Machine-learning estimates, not calculations

Compound & System & Functional & Binding energy (positive if they attract) (vanadium_C(-1) + C_i(-1) → vanadium_C–C_i(-2)) [eV] \\
\hline
diamond (C) & interstitial carbon adjacent to vanadium at a substitutional site & ML-predicted HSE06 & 3.35 \\